Estimates, from a fitted model

Columns: ML-estimated Poisson coefficient; ML-estimated heat of formation [eV/atom]
Ca1 Cd1 Si1, 0.20, -0.42
O0.8Br0.2, 0.26, 0.10
Nb0.582V0.388Ga1.05Ni1.98, 0.39, -0.34
Pr3MoCl3O6, 0.30, -3.03
Er2Co7P3, 0.28, -0.79
Cd1 Ru1 Se2 Te1, 0.31, -0.41
SrLa2Al2O7, 0.25, -3.62
K3MnC6N5.8O0.2, 0.33, -0.25
Rh2 Si1, 0.33, -0.72
Al1.58Pt2.42, 0.34, -0.94
Cr4 P8 Pr1, 0.21, -0.61
NbSi0.0261C0.8439, 0.22, -0.70
Al4 S7 Sr1, 0.25, -1.58
Nb3 Nd1 O12, 0.30, -2.50
GaAs0.17P0.83, 0.24, -0.50
Hf0.92Ce0.08O2, 0.30, -3.84
Fm-3m EuAu0.0198C0.9702, 0.26, -0.27
B1 Ni1 Si1, 0.30, -0.27
Co1 Mo1 Nb1, 0.33, -0.12
I2 O10 S1 Sr2, 0.29, -1.68
Cu2Ga0.02Ge0.98Se3, 0.28, -0.30
YWSb2, 0.30, -0.51
Ca1 Co2 Sb2 Ti1, 0.27, -0.61
ZnTiNi2Sb1.9S0.1, 0.28, -0.51
C1 P2 Se1, 0.28, 0.32
NbC0.609Ag0.261, 0.31, -0.45
Fe1 Li1 Te2 (#160), 0.30, -0.52